# Predictions of a model fitted to DFT for real and hypothetical materials

Calculations on Ca1 N4 Na2 Os1 (I-42m) with ML-TASK yield an estimated band gap of 2.32 eV.